WMo2Se6 [P3m1] by ML-r2SCAN+rVV10 shifted to the HSE06 gap -> refractive index for 589 nm light polarised normal to the c axis 4.86
Rb4IrS4 [P42/nmc] by ML-r2SCAN+rVV10 shifted to the HSE06 gap -> refractive index for 589 nm light polarised normal to the c axis 2.29
SrZn2P2 [P-3m1] by ML-r2SCAN shifted to the HSE06 gap -> refractive index for 589 nm light polarised normal to the c axis 3.42
LiLa2FeO6 [R-3] by ML-r2SCAN+rVV10 shifted to the HSE06 gap -> refractive index for 589 nm light polarised normal to the c axis 2.71
Rb2TlFeO4 [I-4] by ML-r2SCAN+U shifted to the HSE06 gap -> refractive index for 589 nm light polarised normal to the c axis 2.11
Na2CeCl6 [P-31c] by ML-r2SCAN+rVV10 shifted to the HSE06 gap -> refractive index for 589 nm light polarised normal to the c axis 1.84
RaCaOsO6 [P312] by ML-r2SCAN shifted to the HSE06 gap -> refractive index for 589 nm light polarised normal to the c axis 2.49
Y3AsO4 [P63] by ML-r2SCAN shifted to the HSE06 gap -> refractive index for 589 nm light polarised normal to the c axis 2.66